R-3m CdCN2(11-20) on F-43m ZnS(100), fit 2 by ML-r2SCAN+rVV10 (remark: this method failed a lab check) → interface separation energy 0.81 J m⁻²
Al(110) grown on GeSb2Te4(0001) by ML-r2SCAN+rVV10 (remark: this method failed a lab check) → interface separation energy 0.55 J m⁻²
SnO2(100) grown on VB2(0001), coincidence cell 3 by ML-r2SCAN+rVV10 (remark: this method failed a lab check) → interface separation energy 4.46 J m⁻²
Pt(110) grown on FeSi(110) by ML-r2SCAN+rVV10 (remark: this method failed a lab check) → interface separation energy 4.97 J m⁻²
AlTaO4(010) grown on NdAlO3(10-14), coincidence cell 2 by ML-r2SCAN+rVV10 (remark: this method failed a lab check) → interface separation energy 1.86 J m⁻²
BaPd(010) grown on BaNiO3(10-10) by ML-r2SCAN+rVV10 (remark: this method failed a lab check) → interface separation energy 1.37 J m⁻²
InGaO3(10-12) grown on SnO2(110), coincidence cell 2 by ML-r2SCAN+rVV10 (remark: this method failed a lab check) → interface separation energy 2.03 J m⁻²
LaCuO2(01-12) grown on cubic LaAlO3(110) by ML-r2SCAN+rVV10 (remark: this method failed a lab check) → interface separation energy 1.22 J m⁻²
HfC(100) grown on hexagonal MoTe2(0001) by ML-r2SCAN+rVV10 (remark: this method failed a lab check) → interface separation energy 0.59 J m⁻²
Cmce P(010) on Pm-3m CsHgF3(100) by ML-r2SCAN+rVV10 (remark: this method failed a lab check) → interface separation energy 0.84 J m⁻²
KF(100) grown on Cu2GeSe3(010) by ML-r2SCAN+rVV10 (remark: this method failed a lab check) → interface separation energy 0.31 J m⁻²
Zr3Si(100) grown on InSbS3(001) by ML-r2SCAN+rVV10 (remark: this method failed a lab check) → interface separation energy 3.09 J m⁻²
SrF2(110) grown on MgCl2(0001) by ML-r2SCAN+rVV10 (remark: this method failed a lab check) → interface separation energy 0.19 J m⁻²
YIr2(111) grown on InGaP2(100) [zincblende (110)] by ML-r2SCAN+rVV10 (remark: this method failed a lab check) → interface separation energy 2.61 J m⁻²
AgInSe2(110) grown on BAs(110) by ML-r2SCAN+rVV10 (remark: this method failed a lab check) → interface separation energy 0.91 J m⁻²
VIr3(110) grown on BAs(110) by ML-r2SCAN+rVV10 (remark: this method failed a lab check) → interface separation energy 3.62 J m⁻²